Properties predicted by machine learning for known or invented materials (not first-principles results).

[ML-r2SCAN+rVV10] triclinic Hg7InS6Cl5 in P-1, no. 2, (-121) slab: surface energy γ = 0.35 J/m²
[ML-HSE06 with spin–orbit coupling] Si0.6875Ge0.3125/Al0.0625Ga0.9375As0.6875P0.125Sb0.1875 on Si0.75Ge0.25(001) (remark: this method failed a lab check): valence band offset Ev(Si0.6875Ge0.3125) − Ev(Al0.0625Ga0.9375As0.6875P0.125Sb0.1875) = -0.39 eV
[ML-r2SCAN meta-GGA] amorphous Co64N21C10B5 (remark: a learned potential made the glass): gravimetric density = 7.43 g/cm^3
[ML-r2SCAN meta-GGA] ZrSi2 contact to Ga2AsSb(001): interface energy = 0.16 J/m²
[ML-r2SCAN+rVV10] triclinic MgSBrF3 in P-1, no. 2: estimated bandgap = 2.35 eV
[ML-r2SCAN meta-GGA] monoclinic Sr2ZnGa2 in C2/m, no. 12: formation energy per atom = -0.43 eV atom⁻¹
[ML-r2SCAN meta-GGA] TiCu4Ag in F-43m: Drude plasma frequency = 3.63 eV
[ML-r2SCAN+rVV10] Sn(100) contact to ML α-In2Se3 (octahedral In down): unrelaxed work of adhesion = 0.46 J/m²
[ML-r2SCAN meta-GGA] HfRuSc in P-62m: Drude plasma frequency = 2.55 eV
[ML-r2SCAN+rVV10] Zn(0001) contact to ML SnO: unrelaxed work of adhesion = 0.40 J/m²
[ML-r2SCAN meta-GGA] amorphous germanium-arsenic-tellurium (24 at.% Ge, 14 at.% As and 62 at.% Te) (remark: a learned potential made the glass): static relative permittivity εr = 23.9
[ML-HSE06 hybrid DFT] tetragonal K2Li6MgIn8Te18 in P-4, no. 81: electronic dielectric constant = 6.32